At the ML-r2SCAN meta-GGA level, SnFe4Pt8 (I4/mmm) shows a gravimetric heat capacity at constant volume (298 K) of 0.16 J g⁻¹ K⁻¹.
At the ML-r2SCAN meta-GGA level, Ag2CoIO6 (R3) shows an ω_max of 688 1/cm.
At the ML-r2SCAN meta-GGA level, ZrNiPtZn intermetallic (I-4m2) shows an AU of 3.
According to ML-r2SCAN meta-GGA, Ba3Fe2Sn6Ir12 intermetallic (P4/nmm) has a lowest plasmon frequency of 14 eV.